crystal, symmetry, theory, result
Cr2 Sc1 Si2, "P4/mbm, #127", ML-r2SCAN, elastic constant C12 53 GPa
HoSc3S6, P2/m, ML-r2SCAN, width of the widest forbidden frequency range between phonon bands 0 cm^-1
As1 O6 Pt1 V1, "Pca21, #29", ML-r2SCAN+U shifted to the HSE06 gap, absorption coefficient at 589 nm from direct transitions 1 per μm
G-phase Hf6Co16Si7, -, ML-r2SCAN, largest atomic magnetic moment 1.2 μB